Approximate values: calculated results with some random noise added.

System: W in Ir at 600 K; functional: approximate r2SCAN; grain boundary segregation energy for the lowest-energy site: about -0.22 eV.
If approximate r2SCAN is used for migration of the Re_Ir–V_Ir pair in fcc Ir, the resulting activation energy for diffusion is about 4.72 eV.
The pair binding energy (neutral pair from neutral constituents, positive = bound) obtained with approximate HSE06 for an interstitial Fe atom complexed with Sn at a substitutional site (Fe_i–Sn_Si) in diamond cubic Si is about -0.06 eV.
Approximate PBE0 | a vacancy on the Ge sublattice (VGe) in rutile GeO2 (P42/mnm) (remark: v_Ge(-4) may not be converged; v_Ge can rearrange into a lower defect) | (3-/4-) level relative to the valence band maximum | about 2.7 eV
If approximate r²SCAN (VASP, relaxed) is used for Sb for Si in plane 2 (site 4, with 3 Ti and 3 Si as neighbours) at a contact of amorphous Ti0.50Si0.50 on Si, sample 16, the resulting change in electron barrier height (ΔΦB,n) is -0.24 eV.
